ML estimates for possibly hypothetical materials

ML-r²SCAN with HSE06 band edges predicts that substitutional nitrogen on the oxygen site in calcium oxide [Fm-3m, no. 225] (remark: further charges may be stable) has a (0/+1) level's depth below the conduction band minimum of 4.31 eV.

ML-r²SCAN with HSE06 band edges predicts that substitutional sulfur on the oxygen site in protactinium pentoxide [Cc, no. 9] (remark: further charges may be stable) has a (0/+1) level's depth below the conduction band minimum of 2.88 eV.

ML-r²SCAN with HSE06 band edges gives F on S's site in Cd4BeS5 [I-4] (remark: further charges may be stable) a (0/+1) level's depth below the conduction band minimum of 0.33 eV.

ML-r²SCAN+rVV10 with HSE06 band edges predicts that a native aluminum interstitial in ordered Ga0.5Al0.5As [I-42d, no. 122] (remark: further charges may be stable) has a (0/+1) level's depth below the conduction band minimum of 0.06 eV.

ML-r²SCAN with HSE06 band edges predicts that antimony on the indium site in indium antimonide [F-43m, no. 216] (remark: further charges may be stable) has a (0/+1) level's depth below the conduction band minimum of 0.00 eV.

ML-r²SCAN with HSE06 band edges predicts that a native phosphorus interstitial in ordered AlAs0.25P0.75 [I4mm, no. 107] (remark: further charges may be stable) has a (0/+1) level's depth below the conduction band minimum of 0.88 eV.

ML-r²SCAN+rVV10 with HSE06 band edges predicts that substitutional vanadium on the copper site in Cu2CdSnTeSe3 [Cm, no. 8] (remark: further charges may be stable) has a (0/+1) level's depth below the conduction band minimum of 0.00 eV.

ML-HSE06 predicts that substitutional chlorine on the selenium site in scandium(III) selenide [Fddd, no. 70] (remark: further charges may be stable) has a (0/+1) level's depth below the conduction band minimum of 0.00 eV.

ML-r²SCAN with HSE06 band edges gives Nb on Hf's site in MgHf2O5 [Cmcm] (remark: further charges may be stable) a (0/+1) level's depth below the conduction band minimum of 2.39 eV.

ML-DD-RSH-CAM gives scandium on the actinium site in AcScO3 [Pnma, no. 62] (remark: further charges may be stable) a (0/+1) level's depth below the conduction band minimum of 5.51 eV.

ML-r²SCAN+rVV10 with HSE06 band edges gives substitutional zirconium on the lanthanum site in SrLaAsSe [R3m, no. 160] (remark: further charges may be stable) a (0/+1) level's depth below the conduction band minimum of 0.00 eV.

ML-HSE06 gives substitutional chlorine on the oxygen site in LaErO8 [Pmn21, no. 31] (remark: further charges may be stable; 4f levels left out) a (0/+1) level's depth below the conduction band minimum of 2.54 eV.

ML-HSE06 predicts that a native oxygen interstitial in Mg2Ta2O7 [P-1, no. 2] (remark: further charges may be stable) has a (0/+1) level's depth below the conduction band minimum of 4.18 eV.

ML-HSE06 gives substitutional carbon on the nitrogen site in α-magnesium nitride (remark: further charges may be stable) a (0/+1) level's depth below the conduction band minimum of 1.89 eV.

ML-DD-RSH-CAM gives a native silver interstitial in YAgO2 [P-421m, no. 113] (remark: further charges may be stable) a (0/+1) level's depth below the conduction band minimum of 0.63 eV.

ML-r²SCAN+rVV10 with HSE06 band edges predicts that substitutional iridium on the tellurium site in TeSe2 [R-3m, no. 166] (remark: further charges may be stable) has a (0/+1) level's depth below the conduction band minimum of 0.19 eV.